Estimates from a network trained on simulations for known or invented materials:

ML-HSE06 run on aluminum nitride [P63mc], substitutional titanium on the aluminum site (Ti_Al) (remark: further charges may be stable) finished: transition level above valence band (+1/0) = 3.69 eV
ML-HSE06 run on Zn2Si2SbAs3 [C2], substitutional phosphorus on the silicon site (P_Si) (remark: further charges may be stable) finished: transition level above valence band (+1/0) = 1.09 eV
ML-HSE06 run on Li2MgGeS4 [I-42m], I on S's site (remark: further charges may be stable) finished: transition level above valence band (+1/0) = 2.59 eV
ML-DD-RSH-CAM run on Sn7GeO16 [Immm], interstitial H (remark: further charges may be stable) finished: transition level above valence band (+1/0) = 4.14 eV
ML-r2SCAN with HSE06 band edges run on potassium samarium selenide KSmSe2 [R-3m], hydrogen interstitial defect (H_i) (remark: further charges may be stable; 4f levels left out) finished: transition level above valence band (+1/0) = 1.57 eV
ML-HSE06 run on NaCeS2 [R-3m], Ce on S's site (remark: further charges may be stable) finished: transition level above valence band (+1/0) = 2.01 eV
ML-r2SCAN+rVV10 with HSE06 band edges run on gamma-Sr2GeSe4, substitutional iodine on the selenium site (I_Se) (remark: further charges may be stable) finished: transition level above valence band (+1/0) = 1.97 eV
ML-HSE06 run on magnesium sulfide [Fm-3m], substitutional fluorine on the sulfur site (F_S) (remark: further charges may be stable) finished: transition level above valence band (+1/0) = 3.68 eV
ML-r2SCAN with HSE06 band edges run on TmMoO4F [C2/m], substitutional nitrogen on the oxygen site (N_O) (remark: further charges may be stable; 4f levels left out) finished: transition level above valence band (+1/0) = 1.77 eV
ML-HSE06 run on barium fluoride [Fm-3m], substitutional selenium on the fluorine site (Se_F) (remark: further charges may be stable) finished: transition level above valence band (+1/0) = 3.68 eV
ML-DD-RSH-CAM run on rubidium niobate [P-31c], interstitial niobium (Nb_i) (remark: further charges may be stable) finished: transition level above valence band (+1/0) = 5.30 eV
ML-HSE06 run on BiIrO [P213], O vacancy (remark: further charges may be stable) finished: transition level above valence band (+1/0) = 0.36 eV